At the ML-r2SCAN+rVV10 with HSE06 band edges level, Nb(110) on Ta2O5(111) (B-type pentoxide structure) shows an electron injection barrier of 0.66 eV.